Compound  Space group  Method  Plasma frequency along the direction where it is highest [eV]
CuZn₅TiMg₄  No. 146  ML-DFT (r2SCAN)  3.69